{"compound": "melt-quenched amorphous SiSrON (27.6 at.% Si, 11.3 at.% Sr, 50.1 at.% O and 11 at.% N)", "method": "ML-DFT-r2SCAN", "remark": "a learned potential made the glass", "static dielectric constant": 7.8}
{"compound": "melt-quenched amorphous H-N-Al-B (21 at.% N, 13 at.% Al and 12 at.% B, balance H, ρ = 2.153 g/cm³)", "method": "ML-DFT-r2SCAN", "remark": "a learned potential made the glass", "static dielectric constant": 6.27}
{"compound": "LiAlB2O5", "space_group": "C2/c", "system": "magnesium substitutional on lithium", "method": "ML-DFT-HSE06", "remark": "further charges may be stable", "transition level ε(1+/0) measured from the VBM [eV]": 6.09}
{"compound": "film of cubic ZrC(100) on tetragonal Sr2Nb5O9(001)", "method": "ML-r2SCAN+rVV10", "remark": "this method failed a lab check", "work per unit area to separate the interface into two free surfaces [J m⁻²]": 1.66}